Estimates, from a fitted model

# ML-estimated band gap [electronvolts]; ML-estimated high-frequency dielectric constant; ML-estimated atomic volume [Å³/atom]; ML-estimated bulk modulus [GPa]
Na0.05Li0.95H3SeO5, 5.44 2.4 10.96 24
Li₀.₅Ge₁.₅Cd₀.₄₉In₀.₅₁N₃, 2.67 5.1 12.53 140
Gd₀.₄Pr₀.₆VO₄, 3.39 4.1 14.27 110
double perovskite Ca₂ZnTeO₆, 4.24 3.6 11.79 150
Ba₆.₀₀₅₃Sr₂.₀₀₁₇Ge₂.₀₄₃Bi₇.₉₄₉S₂₄, 1.50 7.6 26.9 37
AlCrSe3, 1.27 7.2 22.9 37
Rb₃InP₂, 1.25 5.6 35.5 20
Rb₂NbO₃S, 3.25 3.3 21.6 31
AsGa₀.₉₉B₀.₀₁, 1.41 11 22.5 76
CsAl₀.₅W₁.₅O₆, 3.88 3.5 16.28 61
EuCdSnS₄, 2.22 5.7 25.2 44
Tb4Se3O4, 1.82 7.3 18.25 90
LaZnTeO, 2.28 7.4 22.0 61
HoYbO3 (Pnma), 4.29 3.8 13.33 160
FeH₂S₀.₉₅Te₀.₀₅O₅, 3.53 2.8 10.18 46
NaIrO₂, 1.86 5.5 11.10 130
HFeSiS4, 2.06 5.2 19.14 32
H₂PtSe₃, 1.36 9 18.03 25
KHgSBr, 2.90 3.9 30.1 18
Sr0.5Mg0.5Ti2O5, 3.24 4.6 11.77 150
MgCu2SnSe4, 1.18 7.9 23.8 56
Li₂MgSnSe₄ (Pc, No. 7), 2.28 4.8 25.5 34
Cr₂CdGeBi₂Te₈, 0.24 22 28.7 41
AlZn2GaO5, 4.30 3.3 10.72 170